# Machine-learning estimates for known or invented materials

| formula | space group | functional | electronic dielectric constant |
|---|---|---|---|
| CaBe3O4 | P-62c | ML-r²SCANh | 2.93 |